Neither calculated nor measured, every value below is a machine-learned model's estimate of what the named method would find. Some random noise has been added.

For In substituting for Mo directly beside an adsorbed Mn atom in monolayer MoSe2, the association energy (energy released on pairing, with all species neutral) expected from ML-HSE06 is about 2.6 eV.
The ML-HSE06 pair stabilization energy (energy saved by combining two neutral defects into a neutral complex) for Br at a site normally held by As paired with substitutional Fe on the Ga site at nearest-neighbour distance in In0.5Ga0.5As, with In and Ga in alternate (001) planes (the real alloy is mostly random) is about 0.5 eV.
When the first-neighbour pair formed by a single W atom replacing Al and one Cd atom in place of a host Al atom in wurtzite AlN is treated with ML-HSE06, the binding energy (drop in energy from two distant neutral defects to one neutral pair) is 1.7 eV.
Evaluating the pair binding energy for a defect pair in BAs with one P atom in place of a host B atom next to an extra Fe atom between lattice sites (remark: all defects neutral) with ML-HSE06 gives 0.97 eV.
With ML-HSE06, the pair stabilization energy (energy saved by combining two neutral defects into a neutral complex) for an extra Sc atom between lattice sites next to the Cl-on-O substitution in SrTiO3 is 0.13 eV.
Based on ML-HSE06, the binding energy (drop in energy from two distant neutral defects to one neutral pair) for the nearest-neighbour configuration of substitutional Si on the O site and the Cl interstitial in anatase TiO2 is estimated at about 3.3 eV.
What does ML-HSE06 give for the pair dissociation energy (energy needed to split the neutral pair into isolated neutral defects) of the V_Ga defect with the Fe_i defect as its nearest neighbour in In0.5Ga0.5As, with In and Ga in alternate (001) planes (the real alloy is mostly random)? 3.75 eV.
For GaP (F-43m) containing an interstitial Cu atom and the Cr interstitial as nearest neighbours, ML-HSE06 gives the pairing energy (isolated neutral defects minus neutral pair, positive if bound) as about 0.3 eV.
We report the ML-HSE06 pairing energy (isolated neutral defects minus neutral pair, positive if bound) for interstitial Ni and the Cu_i defect side by side in bixbyite Sc2O3 as 0.86 eV.
With ML-HSE06, the neutral-pair binding energy for the Bi_O substitutional defect with an interstitial Sc atom as its nearest neighbour in α-quartz SiO2 is 3.29 eV.
For Ge on the In sublattice and the P-on-O substitution in adjacent positions in the crystalline InGaZnO4, with Ga and Zn ordered in rows lattice, the ML-HSE06 neutral binding energy (referenced to the two isolated neutral defects, positive if pairing is favoured) is 1.6 eV.
Density functional theory with ML-HSE06 puts the binding energy (separated minus paired, all defects neutral) for the nearest-neighbour pair of a single Ta interstitial and the Cr-on-N substitution in orthorhombic Si2N2O at 4.7 eV.
ML-HSE06 | W at an interstitial site adjacent to one O atom in an interstitial position in GaSb | neutral binding energy (referenced to the two isolated neutral defects, positive if pairing is favoured) | about 1.4 eV
The ML-HSE06 functional places the defect binding energy (pair and separate parts all uncharged, positive means bound) for Si3N4 (P63/m) containing the vanadium-on-Si substitution and an empty N lattice site as nearest neighbours at 1.79 eV.
This section concerns a pair of adjacent defects in Cu2O (Pn-3m) comprising the Si-on-O substitution and a single Bi atom replacing Cu, whose pair binding energy (energy of the isolated neutral defects minus that of the neutral pair) in ML-HSE06 is about 1.3 eV.
Using ML-HSE06, we find that the defect-pair binding energy for the Sc monovacancy next to one Re atom in place of a host Sc atom in Sc2O3 (remark: all defects neutral) is 3.5 eV.
The predicted binding energy (separated minus paired, all defects neutral) for an extra Li atom between lattice sites and a single Ni interstitial on neighbouring sites in bulk 2H-WS2, using ML-HSE06, is about 0.73 eV.
The ML-HSE06 data give the binding energy (separated minus paired, all defects neutral) for the nearest-neighbour pair of a single Co interstitial and Mo at an interstitial site in Y2O3 as 1.6 eV.
